compound, symmetry, system, functional, EA [eV]
TiBa2O4(121) surface, Pnma, from the bulk band edges, ML-DFT-HSE06, 0.64